{"compound": "Bi2YPa3O12", "space_group": "C2/c", "method": "ML-HSEsol", "clamped-ion dielectric permittivity ε(∞)": 5.14}
{"compound": "KIn3Ta3WO12", "space_group": "R-3m, rhombohedral", "method": "ML-r2SCAN", "formation enthalpy [eV per atom]": -2.38}
{"compound": "amorphous In50Ge21Si29 (at.%)", "method": "ML-r2SCAN", "remark": "a learned potential made the glass", "static dielectric constant": 24.1}
{"compound": "calcium aluminum nitride (Ca3Al2N4)", "space_group": "C2/c, monoclinic", "system": "nitrogen on the aluminum site (N_Al)", "method": "ML-r²SCAN with HSE06 band edges", "remark": "further charges may be stable", "trap level E_t − E_v (0/1-) [eV]": 1.90}